All values below are estimates from a machine-learned model of what the named method would give, not calculations or measurements. Some random noise has been added.

When the first-neighbour pair formed by the Co_i defect and the Cu interstitial in CdTe (F-43m) is treated with surrogate HSE06, the pair binding energy (energy of the isolated neutral defects minus that of the neutral pair) is 0.8 eV.
In the case of the interface between NiAl(110) and ReB2(10-10) (rhenium diboride structure) containing O at a coverage of 1/3 ML (remark: this method has passed no lab check, and failed one on pairs that react), the work of separation after relaxation from surrogate r2SCAN+rVV10 is about 2.3 J/m2.
In surrogate HSE06, the pair dissociation energy (energy needed to split the neutral pair into isolated neutral defects) associated with the nearest-neighbour configuration of the Zr_Si substitutional defect and substitutional Ni on the Si site in Si (Fd-3m) is 2.0 eV.
Property: best-site segregation energy; system: a single C interstitial where amorphous Mg0.8Al0.2O1.1 meets Si(001) (remark: an idealized interface; a learned potential made the glass); surrogate r2SCAN value: -0.38 eV.
Our surrogate r2SCAN estimate of the dopant segregation energy for a single C atom replacing Si at the SiGe(001) face beneath a layer of amorphous Si0.6Ca0.4O1.16N0.29 (remark: an idealized interface; a learned potential made the glass) is about -0.9 eV.
